| formula | functional | interface energy [J/m²] |
|---|---|---|
| Au on InP(110) | ML-r2SCAN meta-GGA | 0.47 |
| titanium carbide/gallium antimonide (110) interface | ML-r2SCAN meta-GGA | 0.87 |
| ScPt/AlGaSb2(110) interface | ML-r2SCAN meta-GGA | 0.36 |
| VRh3/cadmium sulfide (10-10) interface | ML-r2SCAN meta-GGA | 0.91 |
| TiIr/zinc sulfide (001) interface | ML-r2SCAN meta-GGA | 0.40 |
| CaPb3/aluminum arsenide (001) interface | ML-r2SCAN meta-GGA | 0.10 |
| ScNiSi/beryllium telluride (110) interface | ML-r2SCAN meta-GGA | 0.32 |
| MoSi2 on InGaP2(001) | ML-r2SCAN meta-GGA | 1.72 |
| ScRh/gallium arsenide (110) interface | ML-r2SCAN meta-GGA | 0.49 |
| V3Pd/InGaP2(001) interface | ML-r2SCAN meta-GGA | -0.13 |
| Ir2Si/diamond(110) interface | ML-r2SCAN meta-GGA | 3.86 |
| PdPb2/silicon(001) interface | ML-r2SCAN meta-GGA | 0.57 |